Estimates for ideal, clean interfaces

rhombohedral LiPb (10-11) on top of marcasite-type OsSb₂ (101) was studied in ML-r2SCAN+rVV10 (remark: this method failed a lab check: work of separation), where its ideal work of separation equals 1.56 J/m².
Within ML-r2SCAN+rVV10, tetragonal Y₂BiO₂ (101) on top of cubic LuPd (110) is found to have an ideal work of separation of 1.9 J/m².
Within ML-r2SCAN+rVV10, orthorhombic NiSi (111) on top of hexagonal Dy (10-10) is found to have an ideal work of separation of 3.5 J/m².
Within ML-r2SCAN+rVV10, rock-salt PaN (100) on top of tetragonal AlInAs₂ (100) [zincblende (110)] (remark: this method failed a lab check: work of separation) is found to have an ideal work of separation of 1.53 J/m².
α-Ti₃AlC₂ (0001) on top of cubic InSb (111)B was studied in ML-r2SCAN+rVV10 (remark: this method failed a lab check: work of separation), where its ideal work of separation equals 3.18 J/m².
Within ML-r2SCAN+rVV10, K(110) on SrHfO3(001) (orthorhombic perovskite structure) (remark: this method failed a lab check: a work of adhesion's change between two substrates) is found to have an ideal work of separation of 0.57 J/m².
CsCl-type YbPd (110) on top of cubic MgSe₂ (110) was studied in ML-r2SCAN+rVV10 (remark: this method failed a lab check: work of separation), where its ideal work of separation equals 2.72 J/m².
hexagonal Ti (10-10) on top of tetragonal TaMoN (001) was studied in ML-r2SCAN+rVV10, where its ideal work of separation equals 3.59 J/m².
Pm-3m YB6(110) on P42/mnm TaO2(101) was studied in ML-r2SCAN+rVV10, where its ideal work of separation equals 2.35 J/m².
Ga (010) on top of PtSi (011) was studied in ML-r2SCAN+rVV10 (remark: this method has passed no lab check, and failed one on pairs that react), where its ideal work of separation equals 2.09 J/m².
Within ML-r2SCAN+rVV10, cubic VH₂ (111) on top of orthorhombic NbB (001) is found to have an ideal work of separation of 3.06 J/m².
Within ML-r2SCAN+rVV10, orthorhombic LaScO₃ (111) on top of hexagonal LaBr₃ (10-10) is found to have an ideal work of separation of 0.5 J/m².